Estimates for ideal, clean interfaces

Li2Te(110) on top of Ag2O(110) by ML-r²SCAN+rVV10 -> separation work 1.2 J m⁻²
I4/mcm Hf2Si(001) on Fm-3m CaSe(100) by ML-r²SCAN+rVV10 (remark: this method failed a lab check: work of separation) -> separation work 1.2 J m⁻²
Co2AlSi2(0001) on top of TaB2(10-12) by ML-r²SCAN+rVV10 -> separation work 3.2 J m⁻²
LuRh2(110) on top of YAlO3(100) by ML-r²SCAN+rVV10 (remark: this method failed a lab check: work of separation) -> separation work 2.2 J m⁻²